Surrogate-model predictions

Within ML-r2SCAN+rVV10, sillenite Bi12SiO20(100) on orthorhombic GeAsSe(001) is found to have an interfacial work of separation of 0.39 J/m^2.

Fm-3m ScSb(100) on C2/m Ni3Sn4(100) was studied in ML-r2SCAN+rVV10, where its interfacial work of separation equals 1.87 J/m^2.

Within ML-r2SCAN+rVV10, C40 NbGe2(10-10) on orthorhombic Sr2Nb2O7(010) (remark: this method failed a lab check: work of separation) is found to have an interfacial work of separation of 1.08 J/m^2.

Within ML-r2SCAN+rVV10, hexagonal PtSn(10-10) on tetragonal Ba2Nb5O9(001) is found to have an interfacial work of separation of 1.3 J/m^2.

Within ML-r2SCAN+rVV10, CoAl(110) on LaPO4(010) (monazite structure) (remark: this method failed a lab check: a work of adhesion's change between two substrates) is found to have an interfacial work of separation of 0.56 J/m^2.

Within ML-r2SCAN+rVV10, bcc W(100) on Td-TaIrTe4(001) is found to have an interfacial work of separation of 1.88 J/m^2.

Within ML-r2SCAN+rVV10, B-terminated MgB2(10−14) (aluminium diboride type) covered by La(111) (remark: this method has passed no lab check, and failed one on pairs that react) is found to have an interfacial work of separation of 2.48 J/m^2.

Within ML-r2SCAN+rVV10, fcc Ac(111) on hexagonal CaAgAs(0001) (remark: this method failed a lab check: work of separation) is found to have an interfacial work of separation of 1.04 J/m^2.

tetragonal CoGa3(111) on rhombohedral SnSb2Te4(0001) was studied in ML-r2SCAN+rVV10 (remark: this method failed a lab check: work of separation), where its interfacial work of separation equals 0.75 J/m^2.

Within ML-r2SCAN+rVV10, fcc Al(110) on cubic ThN(100) is found to have an interfacial work of separation of 1.66 J/m^2.

Within ML-r2SCAN+rVV10, fcc Th(110) on orthorhombic TiGe2(001) is found to have an interfacial work of separation of 2.37 J/m^2.

Within ML-r2SCAN+rVV10, cubic Pd13Te3(100) on hexagonal TaS2(0001) is found to have an interfacial work of separation of 1.43 J/m^2.

Pb(001) on NaTaO3(120) (orthorhombic perovskite structure) was studied in ML-r2SCAN+rVV10 (remark: this method failed a lab check: a work of adhesion's change between two substrates), where its interfacial work of separation equals 0.36 J/m^2.

cubic ZrB12(100) on monoclinic NbSb2(20-1) was studied in ML-r2SCAN+rVV10, where its interfacial work of separation equals 1.86 J/m^2.

Within ML-r2SCAN+rVV10, trigonal Co2AlSi2(11-20) on cubic LaRh2(111) is found to have an interfacial work of separation of 2.76 J/m^2.

F-43m SiGe(110) on Cmce BaB2Se6(001) was studied in ML-r2SCAN+rVV10, where its interfacial work of separation equals 0.72 J/m^2.

Within ML-r2SCAN+rVV10, cubic BaO(100) on tetragonal BaMoO4(112) is found to have an interfacial work of separation of 0.6 J/m^2.

orthorhombic Ir3Si4(100) on orthorhombic Sr3As4(010) was studied in ML-r2SCAN+rVV10 (remark: this method failed a lab check: work of separation), where its interfacial work of separation equals 1.37 J/m^2.

cubic TiC(100) on rock-salt NaI(100) was studied in ML-r2SCAN+rVV10 (remark: this method failed a lab check: work of separation), where its interfacial work of separation equals 0.32 J/m^2.

Within ML-r2SCAN+rVV10, orthorhombic SrNbO3(010) on hcp Lu(10-10) is found to have an interfacial work of separation of 2.49 J/m^2.

Within ML-r2SCAN+rVV10, cubic Ti2C(100) on cubic KCl(100) (remark: this method failed a lab check: work of separation) is found to have an interfacial work of separation of 0.47 J/m^2.

Within ML-r2SCAN+rVV10, Mo2C(111) (ζ-Fe2N type) covered by Ag(111) (remark: this method has passed no lab check, and failed one on pairs that react) is found to have an interfacial work of separation of 2.33 J/m^2.

Within ML-r2SCAN+rVV10, body-centered tetragonal In(101) on tetragonal SrS2(001) (remark: this method failed a lab check: work of separation) is found to have an interfacial work of separation of 1.08 J/m^2.

Within ML-r2SCAN+rVV10, bcc Nb(100) on orthorhombic Pd3B(001) is found to have an interfacial work of separation of 4.07 J/m^2.